Learned estimates of DFT results for materials that may not exist (not simulated directly)

monolayer WSSe (Se side down) on Al(110); ML-r2SCAN+rVV10; unrelaxed separation energy per unit area 0.5 J/m²